Compound & Space group & Case & Method & Result \\
\hline
monoclinic Fr$_{2}$Sr$_{3}$HgPo$_{5}$ & Pm, no. 6 & at 300 kelvin & ML-r2SCAN & isotopically pure lattice thermal conductivity 0.39 W/(m K) \\
tetragonal Ca$_{2}$PtN$_{2}$ & I4/mmm, no. 139 & at 300 kelvin & ML-r2SCAN & isotopically pure lattice thermal conductivity 10.4 W/(m K) \\
Zn2TeS4 & P2 & at 300 K & ML-r2SCAN & isotopically pure lattice thermal conductivity 2.86 W/(m K) \\
triclinic C$_{19}$H$_{16}$ClNO & P$\bar{1}$, no. 2 & temperature: 300 & ML-r2SCAN & mean lattice thermal conductivity with one isotope of each element at 300 K by the Boltzmann equation in r2SCAN 1.46 W/(m K) \\
rhombohedral SrPbTe$_{2}$ & R$\bar{3}$m, no. 166 & temperature: 300 & ML-r2SCAN & mean lattice thermal conductivity with one isotope of each element at 300 K by the Boltzmann equation in r2SCAN 1.40 W/(m K) \\
C11H10BrN3O & P-1 & at 300 K & ML-r2SCAN & isotopically pure lattice thermal conductivity 1.46 W/(m K) \\
monoclinic Au$_{3}$Sc$_{2}$GaO$_{6}$ & C2/m, no. 12 & at 300 kelvin & ML-r2SCAN & isotopically pure lattice thermal conductivity 12.2 W/(m K) \\
orthorhombic Sr$_{3}$SbAs & Pmmn, no. 59 & at 300 kelvin & ML-r2SCAN & isotopically pure lattice thermal conductivity 1.00 W/(m K) \\